Estimates, from a fitted model

Columns: ML-estimated S-wave velocity [km/s]; ML-estimated Debye temperature [K]
Rh-W compound Rh₀.₂₂W₀.₇₈ is 2.60, 330
potassium zinc copper antimonide K₈Zn₁₆.₇₁Cu₁.₂₉Sb₂₈ is 1.95, 210
terbium silver beryllium phosphide TbAgBeP₂ is 2.94, 350
Ti0.85Sc0.15C is 6.1, 890
La₂B₃Ge₅ is 2.90, 340
SmAl3Sb4 is 2.28, 260
MgIrGe is 2.35, 280
iron ruthenium carbide Fe₀.₉Ru₂.₁C is 3.27, 410
Sc2InC0.2N0.8 is 3.83, 450
hafnium iridium antimonide HfIrSb is 2.36, 270
Ho-Mn-In compound HoMn₂In is 2.41, 270
ZnAlAsS is 3.09, 350
zinc gold phosphide ZnAu₁₀P₃ is 1.25, 150
Zr₁.₀₀₈Sb₀.₉Ti₀.₁₁₂Ir₀.₉₈ is 2.55, 290
Ag₂S₀.₉Se₀.₁ (No. 14) is 1.14, 150
K₅P₃Si is 2.24, 240